Rough figures, taken from calculations and perturbed at random.

The predicted partitioning energy (bulk Ge minus bulk Si) for thallium occupying Ge or Si lattice sites at the interface of germanium on (001)-oriented silicon (2D concentration of 1.69×10¹⁴ atoms per cm²), using approximate r2SCAN, is about -0.55 eV.
If you need the dopant energy difference (Si0.5Ge0.5 interior minus Ge interior) for C in place of Ge or Si at the interface of Si0.5Ge0.5 on Ge(001) (1.55×10¹⁴ per cm²) (remark: the alloy is an ordered stand-in), approximate HSE06 gives about -0.2 eV.
In the case of bismuth substituted for germanium or silicon at the interface of Si0.5Ge0.5 grown on Si(001) (2D concentration of 1.69×10¹⁴ atoms per cm²) (remark: the alloy is an ordered stand-in), the dopant energy difference (Si0.5Ge0.5 interior minus Si interior) from approximate HSE06 is 0.06 eV.
Property: impurity energy difference (In0.25Ga0.75As bulk minus GaAs bulk); system: F_i at the In0.25Ga0.75As/GaAs(001) heterointerface (2D concentration of 1.56×10¹⁴ atoms per cm²); approximate r2SCAN value: -0.10 eV.
Approximate HSE06 | Be in place of Ga or In at the interface of In0.5Ga0.5As on InP(001) (1.43×10¹⁴ per cm²) | impurity energy difference (In0.5Ga0.5As bulk minus InP bulk) | -0.24 eV
This section concerns an interfacial B impurity occupying the Al, Ga or In site in the In0.5Al0.5As-on-In0.5Ga0.5As(001) heterostructure (2D concentration of 1.44×10¹⁴ atoms per cm²), whose impurity energy difference (In0.5Al0.5As bulk minus In0.5Ga0.5As bulk) in approximate r2SCAN is 0.11 eV.
For reference, the approximate r2SCAN impurity energy difference (In0.5Ga0.5As bulk minus InP bulk) for substitutional Al on the Ga or In site at the In0.5Ga0.5As/InP(001) heterointerface (2D concentration of 1.43×10¹⁴ atoms per cm²) is 0.10 eV.
The approximate r2SCAN value of the partitioning energy (bulk Ge minus bulk Si) for P in place of Ge or Si at the interface of Ge on Si(111) (1.95×10¹⁴ per cm²) is 0.3 eV.
Going by approximate HSE06, the dopant energy difference (Si0.5Ge0.5 interior minus Si interior) for Cu as an interstitial at the interface of Si0.5Ge0.5 on Si(111) (1.95×10¹⁴ per cm²) (remark: another sort of site lies lower; the alloy is an ordered stand-in) should be about 0.14 eV.
For the impurity energy difference (In0.5Ga0.5P bulk minus GaAs bulk) for Be in place of Ga or In at the interface of In0.5Ga0.5P on GaAs(001) (1.56×10¹⁴ per cm²), the approximate r2SCAN value is 0.26 eV.
Q: What is the approximate HSE06 impurity energy difference (In0.5Al0.5As bulk minus InP bulk) for Ge in place of Al or In at the interface of In0.5Al0.5As on InP(001) (1.43×10¹⁴ per cm²)? A: about -0.30 eV.
What does approximate r2SCAN give for the impurity energy difference (In0.25Ga0.75N bulk minus GaN bulk) of H_i at the In0.25Ga0.75N/GaN(0001) heterointerface (2D concentration of 2.85×10¹⁴ atoms per cm²)? about -0.58 eV.
The impurity energy difference (Al0.25Ga0.75N bulk minus GaN bulk) obtained with approximate r2SCAN for Cu_i at the Al0.25Ga0.75N/GaN(0001) heterointerface (2D concentration of 2.85×10¹⁴ atoms per cm²) is 0.00 eV.
